| Compound | Space group | Functional | Hole mass [m_0] |
|---|---|---|---|
| MoSnF6 | C2/m, #12 | ML-r²SCAN+U | 2.23 |